{"formula": "terbium iron boride (TbFe3B2)", "sg": "P6/mmm", "case": "(11-21)-oriented surface", "xc": "an ML model of the study of adsorption in HSE06 (starting from r2SCAN's structures)", "HSE06 ΔE_ads(N) [eV]": -1.70}
{"formula": "niobium nickel antimonide (Nb5NiSb3)", "sg": "P63/mcm", "case": "(10-10)-oriented surface", "xc": "ML-r²SCAN", "r²SCAN adsorption energy of F [eV]": -2.00}
{"formula": "(0001)-oriented Sr2Y8In5CoIr12 surface", "sg": "P3m1", "xc": "ML-RPBE", "DFT-RPBE CH3 adsorption energy [eV]": 0.47}
{"formula": "(10-1)-oriented Ni4GeSi3 surface", "sg": "P21/m", "xc": "ML-RPBE", "RPBE adsorption energy of H [eV]": -0.46}